Rough figures, taken from calculations and perturbed at random.

Result for a bilayer with bismuth telluroiodide on top of hafnium nitride chloride (remark: this method failed a lab check: barrier for holes), approximate r²SCAN+rVV10 with HSE06 band edges level, valence band offset of the bottom layer with respect to the top layer: -1.24 eV.
Q: What is the approximate r²SCAN+rVV10 with HSE06 band edges valence band offset of the bottom layer with respect to the top layer for a bilayer with BiClTe on top of MgPSe<sub>3</sub> (remark: this method failed a lab check: barrier for holes)? A: -0.95 eV.
Approximate r²SCAN+rVV10 with HSE06 band edges puts the valence band offset of the bottom layer with respect to the top layer for a bilayer with MoSeTe on top of PtTeSe (remark: this method failed a lab check: barrier for holes) at -0.48 eV.
Applied to a bilayer with WSTe on top of MoTeSe (remark: this method failed a lab check: barrier for holes), approximate r²SCAN+rVV10 with HSE06 band edges gives the valence band offset of the bottom layer with respect to the top layer as about -1.3 eV.
The short answer is that the approximate r²SCAN+rVV10 with HSE06 band edges valence band offset of the bottom layer with respect to the top layer for a bilayer with tin diselenide on top of hafnium trisulfide (remark: this method failed a lab check: barrier for holes) is about -0.20 eV.
With exchange and correlation described by approximate r²SCAN+rVV10 with HSE06 band edges, the valence band offset of the bottom layer with respect to the top layer for a bilayer with tungsten sulfoselenide on top of hafnium diselenide (remark: this method failed a lab check: barrier for holes) is about -0.1 eV.
What does approximate r²SCAN+rVV10 with HSE06 band edges give for the valence band offset of the bottom layer with respect to the top layer of PdS2 on CdI2 (remark: this method failed a lab check: barrier for holes)? about 0.06 eV.
Approximate r²SCAN+rVV10 with HSE06 band edges | a bilayer with tin disulfide on top of ZrSSe (remark: this method failed a lab check: barrier for holes) | valence band offset of the bottom layer with respect to the top layer | 1.6 eV
The table lists the approximate r²SCAN+rVV10 with HSE06 band edges valence band offset of the bottom layer with respect to the top layer for a bilayer with arsenene on top of MoSi<sub>2</sub>N<sub>4</sub> (remark: this method failed a lab check: barrier for holes) as -0.28 eV.
The predicted valence band offset of the bottom layer with respect to the top layer for PtS2 on PtTeS (remark: this method failed a lab check: barrier for holes), using approximate r²SCAN+rVV10 with HSE06 band edges, is about 0.71 eV.
In the approximate r²SCAN+rVV10 with HSE06 band edges description of a bilayer with bismuth triiodide on top of indium monoselenide (remark: this method failed a lab check: barrier for holes), the valence band offset of the bottom layer with respect to the top layer is 0.15 eV.
